These calculated values have been blurred a little, so none is exact.

Density functional theory with approximate HSE puts the complex binding energy for neutral defects (positive means attraction) for the F-F pair (F_O–F_O) in α-Al2O3 (R-3c) at 2.38 eV.
Based on approximate HSE, the (1+/0) defect level above the top of the valence band for the O-Al pair (O_N–Al_B) in h-BN (P6_3/mmc) is estimated at about 4.28 eV.
For a LiNbO2(0001)/La4Ti3O12(0001) stack, approximate r2SCAN+rVV10 with HSE06 band edges gives the band offset VBM(LiNbO2) − VBM(La4Ti3O12) as 3.6 eV.
System: interstitial Mg (Mg_i) diffusion in monoclinic HfO2 (P2_1/c, +2 charge state); functional: approximate r²SCAN; migration energy barrier E_m parallel to the (-1 0 2) plane: 2.41 eV.
Here the complex binding energy for neutral defects (positive means attraction) for the Sr-F pair (Sr_Zr–F_O) in monoclinic ZrO2 (remark: the host may rearrange around Sr_Zr(0)) is given by approximate HSE as 4.74 eV.
The band offset CBM(SrZn2P2) − CBM(C) for a SrZn2P2(0001)/cubic C(110) stack, according to approximate r2SCAN+rVV10 with HSE06 band edges, is about -4.1 eV.
Here the complex binding energy for neutral defects (positive means attraction) for Sn on In's site next to Te on As's site in CuAu-I ordered InGaAs2 (P-4m2, an ordered alloy) is given by approximate HSE as about -0.3 eV.
